These calculated values have been blurred a little, so none is exact

- α-Al2O3, Zr_Al substitutional defect directly beside one Y atom in place of a host Al atom: approximate HSE06 (remark: some electrons of Y_Al–Zr_Al(-2) may be the host's own) -1/-2 ionization level above the VBM 7.82 eV
- monoclinic HfO2, S at an O site beside N in place of one O atom: approximate HSE06 (remark: a level of N_O–S_O may be missing) thermodynamic charge transition level (+1/-1) from the valence band 2.83 eV
- wurtzite AlN, interstitial H next to a N_i interstitial: approximate HSE06 transition level above valence band (0/-2) 4.54 eV
- beta-Ga2O3 in C2/m, single Mg atom replacing Ga paired with substitutional S on the O site at nearest-neighbour distance: approximate HSE06 +1/-1 level relative to the VBM 1.27 eV
- beta-Si3N4, nearest-neighbour configuration of C on the N sublattice and the V_N defect: approximate HSE06 E(0/-1) − E_VBM 3.49 eV